Rough figures, taken from calculations and perturbed at random.

Within the approximate HSE06 with spin–orbit coupling approximation, the hole barrier from the first layer into the second for the InAlSb (93.75% In)–InAsSb (75% Sb) heterointerface, coherently strained to (001)-oriented In0.9375Al0.0625Sb (remark: a layer has next to no gap) takes the value 0.04 eV.
If you need the hole barrier from the first layer into the second for the InP–In0.8125Ga0.1875As0.375P0.625 heterointerface, coherently strained to (110)-oriented InP, approximate HSE06 with spin–orbit coupling gives about -0.1 eV.
Applied to the MgSSe (75% Se)–Hg0.125Zn0.3125Mg0.5625Se heterointerface, coherently strained to (110)-oriented InP, approximate HSE06 with spin–orbit coupling gives the hole barrier from the first layer into the second as about -0.62 eV.
Question: For the Ge–Al0.1875Ga0.8125As0.5625P0.4375 heterointerface, coherently strained to (110)-oriented GaAs, what is the hole barrier from the first layer into the second in approximate HSE06 with spin–orbit coupling? Answer: about 1.01 eV.
The approximate HSE06 with spin–orbit coupling hole barrier from the first layer into the second for the AlGaSb (93.75% Al)–InAlSb (62.5% In) heterointerface, coherently strained to (001)-oriented In0.25Al0.75Sb is about -0.35 eV.
With approximate HSE06 with spin–orbit coupling, the hole barrier from the first layer into the second for the In0.75Al0.25As0.5P0.5–InGaAs (50% In) heterointerface, coherently strained to (001)-oriented InP is about -0.30 eV.
Approximate HSE06 with spin–orbit coupling | the In0.3125Al0.375Ga0.3125As–In0.0625Ga0.9375As0.8125P0.1875 heterointerface, coherently strained to (001)-oriented GaAs | hole barrier from the first layer into the second | -0.21 eV
Note that the approximate dielectric-dependent hybrid with spin–orbit coupling hole barrier from the first layer into the second for LaGa0.5Lu0.5O3/Sr0.5Pb0.5TiO3 on NdScO3(001) is about -0.76 eV.
Approximate HSE06 with spin–orbit coupling hole barrier from the first layer into the second for the Zn0.375Mg0.625S0.5625Te0.4375–ZnSTe (81.25% Te) heterointerface, coherently strained to (001)-oriented InP: about -0.92 eV.
In the approximate HSE06 with spin–orbit coupling description of the GaSb–InAsSb (31.25% Sb) heterointerface, coherently strained to (110)-oriented InAs, the hole barrier from the first layer into the second is 0.21 eV.
The approximate HSE06 with spin–orbit coupling functional places the hole barrier from the first layer into the second for CdS0.0625Se0.8125Te0.125/Hg0.5Cd0.1875Mg0.3125Se on GaSb(110) at about 0.06 eV.
For the InAs–In0.375Al0.625As0.125Sb0.875 heterointerface, coherently strained to (001)-oriented GaSb, the hole barrier from the first layer into the second expected from approximate HSE06 with spin–orbit coupling is -0.3 eV.
When ZnTe/CdS0.625Te0.375 on ZnTe(001) is treated with approximate HSE06 with spin–orbit coupling, the hole barrier from the first layer into the second is about 0.74 eV.
This section concerns the AlAsP (25% P)–InAlP (37.5% In) heterointerface, coherently strained to (001)-oriented GaAs, whose hole barrier from the first layer into the second in approximate HSE06 with spin–orbit coupling is about 0.17 eV.
The table lists the approximate HSE06 with spin–orbit coupling hole barrier from the first layer into the second for In0.5Al0.5P/Al0.0625Ga0.9375As on GaP0.6875Sb0.3125(001) as about -0.70 eV.
At the approximate HSE06 with spin–orbit coupling level, the hole barrier from the first layer into the second for the InAs–In0.875Ga0.125As0.3125P0.6875 heterointerface, coherently strained to (001)-oriented InP is 0.43 eV.
